Output of a DFT surrogate for real and hypothetical materials (not first-principles results):

According to ML-r²SCAN, RaSrGeF6 [Aea2] has a strongest IR peak position of 243 cm⁻¹.
At the ML-r²SCAN level, MgZnS₂ [Pmn2₁, no. 31] shows a strongest IR peak position of 318 cm⁻¹.
At the ML-r²SCAN level, GaTaO₄ [P2/c, no. 13] shows a strongest IR peak position of 495 cm⁻¹.
According to ML-r²SCAN, In₄Hf₃O₁₂ [P1̄, no. 2] has a strongest IR peak position of 358 cm⁻¹.